Formula	Symmetry	System	Functional	Remark	Result
La2ZnAl7	P-4m2, no. 115	(110)-oriented surface	ML-r2SCAN	-	surface energy 0.97 J/m²
Y2TeO2	Pnma, no. 62	-	ML-HSE06	-	estimated band gap 1.94 eV
SrRu4Ge4	P42/n	-	ML-r2SCAN	-	bulk modulus 148 GPa
YNi2Zn3	P6/mmm	(11-21) surface	ML-r2SCAN	-	work function 3.97 eV
Mg3O2Se	P63/mcm	Mg vacancy, in the growth that favours it most	ML-r²SCAN with HSE06 band edges	further charges may be stable	formation energy with Fermi level in mid gap 0.72 eV
a-Si0.87Ba0.13O0.33N1.03	-	-	ML-r²SCAN with HSE06's shift	a learned potential made the glass; this method failed a lab check	estimated Tauc gap 4.47 eV
PdBi2 contact to single-layer PtS2	-	-	ML-r²SCAN+rVV10	-	unrelaxed work of separation 0.44 J/m²
TaV7Ge2Sb2C4	P4/nmm, no. 129	-	ML-r2SCAN	-	formation energy -0.44 eV per atom